ML-r2SCAN shifted to the HSE06 gap gives KBiW2O8 in I-4 a maximum theoretical PV efficiency for a 0.5-micrometer-thick absorber (direct absorption only) of 0.0 %.
ML-r²SCAN predicts that HfZn2In2 in P4/mbm has a stiffness matrix element C11 of 143 GPa.
ML-r²SCAN predicts that La2Pt3AuSb4 in P-4m2 has a λ × ρ_0 of 26.4 ×10⁻¹⁶ Ω m².
ML-DD-r2SCANH with spin-orbit coupling predicts that Mg2Cd2TeS3 in P-4m2 has a lowest direct band-to-band transition energy minus band gap in DD-r2SCANH of 0.001 eV.